Values estimated by a neural network for materials that may not exist.

Q: What does ML-r²SCAN+rVV10 give for ZrO2-terminated BaZrO₃ (001) covered by AgMg (110) (remark: this method failed a lab check)?
A: The ideal work of separation (W_sep) is 1.03 J/m2.

Q: What does ML-r²SCAN with hybrid band edges give for amorphous Al0.6Ti0.4O1.7 on 4H-SiC (remark: a learned potential made the glass; this method failed a lab check)?
A: The ΔE_c (insulator relative to the semiconductor) is 0.12 eV.

Q: What does ML-r²SCAN+D4 give for the neutral Te vacancy in rhombohedral Si₃Te₄ in No. 166 (Te-rich limit)?
A: The formation energy E_f is 0.87 eV.

Q: What does ML-r²SCAN+rVV10 give for monolayer PtSe2 on AuIn2(111)?
A: The work per unit area to rigidly separate the interface is 0.58 J/m2.